| crystal | space group | system | theory | remark | result |
|---|---|---|---|---|---|
| Y3Ag7Si4 | C2/m | - | ML-DFT (r2SCAN) | - | Fermi-level DOS including spin-orbit effects 0.281 per eV per atom |
| monoclinic Sr2Ag2In3 intermetallic | C2/m | - | ML-DFT (r2SCAN) | - | elastic modulus c13 29 GPa |
| R-3m Y2C(0001) on Pm-3m SrMg(110) | - | - | ML-r2SCAN+rVV10 | - | contact potential difference Φ(Y2C) − Φ(SrMg) 1.06 eV |
| KLiNi3O4 | C2/c | - | ML-r2SCAN+U | - | largest atomic magnetic moment 1.58 μB |
| monoclinic bismuth cobalt sulfide (Bi4CoS7) | C2/m | at T = 300 K | ML-DFT (r2SCAN) | - | lattice thermal conductivity κL 1.05 W m-1 K-1 |
| orthorhombic La4Zn2Mo2IrRh | Imm2 | - | ML-DFT (r2SCAN) | - | Young's modulus 68 GPa |
| VNi3(001) [I4/mmm] deposited on gallium phosphide (111)A [F-43m], lattice match 2 | - | - | ML-r2SCAN+rVV10 with HSE06 band edges | this method failed a lab check | p-type SBH 0.88 eV |
| paulmooreite (Pb2As2O5) | - | O-on-Pb antisite, under the most favorable growth conditions for the defect | ML-r2SCAN with HSE06 band edges | further charges may be stable | charge-state +1 formation energy (EF at the VB maximum) 1.94 eV |